* tin-germanium-selenium glass (5 at.% Sn, 36 at.% Ge and 59 at.% Se): ML-DFT-r2SCAN (remark: a learned potential made the glass) total dielectric constant (electronic + ionic) 15.6